Machine-learning estimates for materials that may not exist.

GaF3 in Pnma, (001) surface, from the bulk band edges; ML-DFT-HSE06; IP 12.06 eV
V2SiO6 in P21; ML-DFT-HSE06; estimated band gap Eg 2.32 eV
Ca2GaSbO6 in P1, #1; ML-DFT-r2SCAN (remark: without LO-TO splitting); maximum zone-center phonon frequency (no LO-TO splitting) 739 cm-1
Sr2V2O5 in Ama2, #40; ML-DFT-HSE06; estimated band gap Eg 1.94 eV